# Approximate values from a learned model

When Cu2Cr3TaS8 [Pmna, #53] is calculated with ML-r2SCAN+rVV10, the K_0 is 100 GPa.
We ran ML-r2SCAN on Ba2Zr3O8 [C2/m, #12] and found that its modulus of rigidity is 39 GPa.
We ran ML-r2SCAN+rVV10 with HSE06 band edges on a film of I41md NbAs (101) on Pnma SrHfO3 (010) (remark: this method failed a lab check) and found that its n-type barrier height is 2.0 eV.
When MgLaScTiO6 [Pc, #7] is calculated with ML-r2SCAN, the modulus of rigidity is 92 GPa.
When P-6m2 MoP(0001) on Fm-3m Li2Te(111) is calculated with ML-r2SCAN+rVV10 (remark: this method failed a lab check), the interfacial work of separation is 1.2 J/m².
We ran ML-r2SCAN on Nb3Co on a HfO2 substrate, with 4.5 O/nm² at the interface (remark: a learned potential made the glass) and found that its unrelaxed W_sep is 3.3 J/m².
We ran ML-r2SCAN+rVV10 on amorphous In19Te20Se61 (remark: a learned potential made the glass) and found that its E-modulus is 23 GPa.
When ordered ZnSe0.25S0.75 [I-4m2, #119] is calculated with ML-r2SCAN, the r2SCAN-calculated ε_inf is 5.7.
When TlHgVO4 [P21, #4] is calculated with ML-r2SCAN+U, the modulus of rigidity is 12 GPa.
We ran ML-r2SCAN on La8Y2Cu6Ge11 [P63/mmc, #194] and found that its formation enthalpy is -0.8 eV atom⁻¹.
When Sr9InGa7P14 [Cm, #8] is calculated with ML-r2SCAN, the isotropic average of the lattice thermal conductivity tensor at 300 K without isotopic disorder (phonon Boltzmann equation, r2SCAN meta-GGA) is 1.8 W/m-K.
When a dilute V solute in Ti [P63/mmc] is calculated with ML-r2SCAN, the heat of solution ΔH_sol from the pure element is 0.5 eV.
When Pd2Se3 [R-3, #148] is calculated with ML-r2SCAN, the estimated bandgap energy is 0.0 eV.
When CuPdON(001) surface [Pmc21, #26] is calculated with ML-r2SCAN+rVV10, the surface energy σ is 0.9 J/m².
We ran ML-r2SCAN+rVV10 with HSE06 band edges on the single-layer GaTe/In (001) interface (remark: this method failed a lab check) and found that its n-type barrier height is 0.5 eV.
When Sr2WN3 [P-1] is calculated with ML-r2SCAN (remark: without LO-TO splitting), the top zone-centre optical mode is 910 cm⁻¹.